Estimates for ideal, clean interfaces

crystal & functional & remark & interfacial work of separation [J/m2] \\
\hline
ThTe(111)/PtIn2(111) interface & ML-predicted r2SCAN+rVV10 & - & 2.2 \\
BaBr2(100)/TbN(100) interface & ML-predicted r2SCAN+rVV10 & - & 0.4 \\
P63/mmc Os(0001) on P63mc InN(0001)B & ML-predicted r2SCAN+rVV10 & this method failed a lab check: work of separation & 3.1 \\
TiAl3(001)/BaSnO3(100) interface & ML-predicted r2SCAN+rVV10 & this method failed a lab check: work of separation & 2.5 \\
HfSi2(010)/Hf5Ge3(10-10) interface & ML-predicted r2SCAN+rVV10 & - & 4.3 \\
La(111) coating on SiC(11−20) (4H structure) & ML-predicted r2SCAN+rVV10 & this method failed its lab check & 2.9 \\
Pd4S(110)/Zn2PN3(100) interface & ML-predicted r2SCAN+rVV10 & this method failed a lab check: work of separation & 1.9 \\
CsF(100)/Sr3Sn2O7(100) interface & ML-predicted r2SCAN+rVV10 & - & 0.9 \\
Hf5Ge3(10-10)/Bi2TeO6(010) interface & ML-predicted r2SCAN+rVV10 & this method failed a lab check: work of separation & 5.3 \\
YbIn(111)/cubic ZrO2(111) interface & ML-predicted r2SCAN+rVV10 & this method failed a lab check: work of separation & 1.1 \\
Pm-3m TiRe(100) on P63/mmc Nb2GaC(0001) & ML-predicted r2SCAN+rVV10 & - & 5.6 \\
NdSe(100)/Si(110) interface & ML-predicted r2SCAN+rVV10 & this method failed a lab check: work of separation & 1.7 \\